ScRhAlGa (space group Cmc21) was studied in ML-r2SCAN, where its plasma frequency equals 4.53 eV. Within ML-r2SCAN+rVV10 with HSE06 band edges, Os(0001)/NaF(001) is found to have a Schottky barrier height for electrons of 4.84 eV. Li substituting for Cd in CdIn4As4Se (space group R3m) was studied in ML-DD-RSH-CAM (remark: further charges may be stable), where its acceptor ionization energy (0/-) equals 0.01 eV. tetragonal SnO(001)/cubic CaSe(100) was studied in ML-r2SCAN+rVV10 with HSE06 band edges, where its valence-band edge of SnO above that of CaSe equals 0.72 eV. W6O15N (space group Cm) was studied in ML-r2SCAN, where its electrical resistivity at 300 K equals 34.2 μΩ cm. TiN on a 6H-SiC(0001) substrate was studied in ML-r2SCAN, where its interfacial energy γ equals 1.07 J m⁻². Within ML-HSE06, Pb2CoF6 (space group P42/mnm) is found to have an ε_inf of 2.79. O diffusing interstitially in potassium monouranate (space group I4/mmm) (path: the easiest) was studied in ML-HSE06 on a learned potential's paths, where its barrier height for migration equals 1.43 eV. Mg substituting for La in lanthanum oxide fluoride (space group R-3m) (at the chemical potential limit most favorable to the defect) was studied in ML-r2SCAN with HSE06 band edges (remark: further charges may be stable), where its midgap formation energy equals 1.13 eV. Within ML-r2SCAN, In3Lu on amorphous ZrO2 (remark: a learned potential made the glass; this method failed a lab check) is found to have a gate electrode EWF of 3.68 eV. The neutral Au vacancy in Gd2Pd2Au (space group P4/mbm) (at the Au-rich extreme) was studied in ML-r2SCAN, where its ΔE_f equals 1.81 eV. AuRhSn (space group P-62m) was studied in ML-r2SCAN, quasi-harmonic to first order, where its average linear CTE at room temperature (r2SCAN) equals 14.0 ×10⁻⁶ K⁻¹. Within ML-r2SCAN+rVV10, Si5Li4FNO2 (space group P21/c) is found to have a valence-band hole effective mass of 0.60 m₀. Within ML-r2SCAN, YSc3Pd2 (space group Pmc21) is found to have an electrical resistivity at 300 K of 134 μΩ cm. a-Ge12S88 (at.%) was studied in ML-r2SCAN+D3 (remark: a learned potential made the glass), where its estimated E_g (without band tails) equals 2.48 eV. a-Nb0.8Nd0.2O2.3 on a 4H-SiC substrate was studied in ML-r2SCAN with hybrid band edges (remark: a learned potential made the glass; this method failed a lab check; 4f levels left out), where its electron barrier height equals -0.18 eV. C16H20Gd2O20S2 (space group P-1) was studied in ML-r2SCAN+rVV10, where its valence-band hole effective mass equals 9.5 m₀. Within ML-r2SCAN+U+rVV10, MnHfF6 (space group C2/m) is found to have a valence-band hole effective mass of 9.0 m₀. amorphous SiO2/HfO2 with a mixed-oxide dipole layer (50% Be, 50% U) was studied in ML-r2SCAN (remark: a learned potential made the glass; this method failed a lab check; the HfO2 is largely crystalline), where its threshold voltage shift equals -0.057 V. Mg2PdAg (space group Fm-3m) was studied in ML-r2SCAN, where its ΔE_f equals -0.45 eV atom⁻¹. Within ML-r2SCAN+rVV10 with HSE06 band edges, Ru(0001)/layered boron nitride-type BN(0001) is found to have a Schottky barrier height for electrons of 2.90 eV. Dy2O2(SiN2) (space group P-3m1) was studied in ML-r2SCAN, where its ε_inf equals 4.67. Ti3Cu4 on an InGaAs2(001) substrate was studied in ML-r2SCAN, where its interfacial energy γ equals -0.32 J m⁻². The (100) surface of Ni6SiAs (space group Cmcm) was studied in ML-r2SCAN, where its surface energy equals 1.82 J m⁻².